At the ML-r2SCAN+rVV10 with HSE06 band edges level, Bi(0001) on YAlO3(100) (orthorhombic perovskite structure) shows an electron barrier of 3.62 eV.

At the ML-r²SCAN level, AgF7Rh [P2_1/c] shows a shear modulus of 12.6 GPa.

At the ML-r²SCAN level, the AsLuSZn (11-20) surface [R3m] (from the bulk band edges) shows an ionization potential of 4.45 eV.

At the ML-r²SCAN level, a LaSi/6H-SiC(000-1) Schottky contact shows an interface energy of 1.80 J/m².

According to ML-r2SCAN with HSE06's shift, amorphous aluminum silicon hafnium oxynitride (Al0.44Si0.38Hf0.18O1.124N0.437) (remark: a learned potential made the glass; this method failed a lab check) has a predicted Tauc gap of 4.64 eV.

At the ML-r2SCAN+rVV10 level, amorphous Si53Fe21B14Al12 oxide (remark: a learned potential made the glass) shows a formation energy of -2.79 eV/atom.

According to ML-r2SCAN+U, TaTi16PbO34 [P-4m2] has a shear modulus of 57 GPa.

At the ML-r2SCAN+rVV10 with HSE06 band edges level, Pbca PdS2(001) on Pnma Bi2S3(100) shows a valence offset (film less substrate) of 0.84 eV.

According to ML-r²SCAN, LiNi2BiSeS3 [P1] has a bulk modulus of 48.6 GPa.

At the ML-r²SCAN level, Ag4O12P3Pu [P1] shows a hole mass of 9.4 m_e.

At the ML-r2SCAN+D3 level, amorphous Ge8Ga6Te86 (remark: a learned potential made the glass) shows a predicted gap without tail states of 0.89 eV.

At the ML-r²SCAN level, Pt and Sc on each other's sites in PdPtSc [P6_3/mmc] (charge: 0) shows an energy to exchange two nearby atoms of 2.26 eV.